Machine-learning estimates, not calculations

| Formula | Symmetry | Case | Method | Remark | Result |
|---|---|---|---|---|---|
| HfZrO4 | Pc | silver substituting for hafnium paired with oxygen in place of one zirconium atom, an ordered alloy | ML-estimated HSE06 | shallow levels aren't counted | thermodynamic -4/-5 level above the valence band 3.64 eV |
| wurtzite ZnO | - | Ta substituting for Zn directly beside the Zn_i defect | ML-predicted HSE06 | shallow levels aren't counted | thermodynamic charge transition level (+5/+4) from the valence band 1.13 eV |
| m-HfO2 | - | Sc occupying one Hf site adjacent to an interstitial N atom | estimated HSE06 | shallow levels aren't counted | energy of the 0/-2 transition above the valence band top 2.9 eV |
| α-Al2O3 | - | B_Al substitution paired with tellurium in place of one oxygen atom | ML-predicted HSE06 | shallow levels aren't counted | position of the +4/+3 level above the VBM 0.89 eV |